# Values estimated by a neural network

| Formula | Space group | Functional | Lowest plasmon energy ħω_pl [eV] |
|---|---|---|---|
| Zr2B4C | Immm | ML-r²SCAN | 21.2 |